Crystal & Symmetry & Theory & Estimated VBM–CBM gap [eV] \\
\hline
rhombohedral Ti$_5$B$_2$N$_6$ & R$\bar{3}$m & ML-r²SCAN & 0.00 \\